# Approximate values from a learned model (not simulated directly)

We ran ML-r²SCAN on Cu3GaO6 (Cmmm) and found that its hole effective mass m_p* is 1.90 m_e.
When Mg5Mn6V2O22 (P6_3mc, hexagonal) is calculated with ML-r2SCAN+U, the predicted band gap is 1.96 eV.
When the (0001) surface of ScS (R3m) is calculated with ML-r2SCAN+rVV10, the specific surface energy is 1.51 J m-2.
We ran ML-r²SCAN on Sr2ScNbO6 (C2/m, monoclinic) and found that its electron band mass is 0.78 m_e.
When the (122) surface of Sc3Se3S (Amm2) is calculated with ML-r2SCAN+rVV10, the work function φ is 3.96 eV.
We ran ML-r2SCAN+rVV10 with HSE06 band edges on cubic AlP(110)/rhombohedral BaGeF6(01-12) and found that its E_v(film) - E_v(substrate) is 5.56 eV.
We ran ML-r²SCAN on Li2Hf2O5 (Ccc2, orthorhombic) and found that its ε_∞ (r2SCAN) is 3.58.
When antisite cadmium on the silver sublattice in Ag6Cd3As4S12 (R3, rhombohedral) (at the allowed chemical potentials that minimize its formation energy) is calculated with ML-r2SCAN with HSE06 band edges (remark: further charges may be stable), the formation energy for E_F in the middle of the band gap is 0.65 eV.
We ran ML-r²SCAN on Sr3(BO3)As (P6_3/mmc, hexagonal) and found that its electron band mass is 0.42 m_e.
We ran ML-r²SCAN on Ti4CoGa3 (P4/mmm, tetragonal) and found that its bulk modulus B is 130 GPa.
When Na2CuO2 (Immm, orthorhombic) is calculated with ML-r2SCAN and HSE06, the static dielectric constant ε_0 is 6.51.
When Fr2NaYI6 (P2_1/c, monoclinic) is calculated with ML-r²SCAN, the hole effective mass m_p* is 2.69 m_e.
We ran ML-r2SCAN+rVV10 with HSE06 band edges on trigonal MgO2H2(0001) covered by TaN(10-10) (P-6m2) (remark: this method failed a lab check) and found that its Schottky barrier height for electrons is 5.27 eV.
When non-crystalline Si-B-O-N (cation ratio Si:B = 97:3, N/(N+O) = 0.89) is calculated with ML-r²SCAN (remark: a learned potential made the glass), the DC dielectric constant is 8.1.
When HfGe on InGaP2(001) is calculated with ML-r²SCAN, the energy per unit interface area is 0.28 J m-2.
When orthorhombic BaB2Se6(001)/tetragonal HgCdTe2(100) [zincblende (110)] is calculated with ML-r2SCAN+rVV10 (remark: this method failed a lab check), the interface separation energy is 0.22 J m-2.